compound, symmetry, method, remark, result
Fd-3m LaRh2(110) on Pnnm In4Se3(010), -, ML-r2SCAN+rVV10 with HSE06 band edges, this method failed a lab check, electron barrier 0.11 eV
monoclinic CeAlNi14Mo, "Cm, No. 8", ML-r2SCAN, -, phonon-limited resistivity at 300 K 48 μΩ cm
CoSn2(101) on GaS(0001), -, ML-r2SCAN+rVV10 with HSE06 band edges, this method failed a lab check, electron barrier 0.54 eV
HfNiGe3, P63/mmc, ML-r2SCAN, -, plasma frequency 3.28 eV
cubic TbMg6Ti4MnO17, "Fd-3, No. 203", ML-HSE06, without LO-TO splitting, highest zone-center phonon 783 cm⁻¹
ZnAl2O4(001) (spinel structure) covered by Ru(0001), -, ML-r2SCAN+rVV10 with HSE06 band edges, -, electron barrier 2.68 eV
PtSn4 in contact with ZnTe(001), -, ML-r2SCAN with HSE06 band edges, this method failed a lab check, electron barrier 1.17 eV
MnZnCo2, P4/mmm, ML-PBEsol, -, phonon-limited resistivity at 300 K 20.1 μΩ cm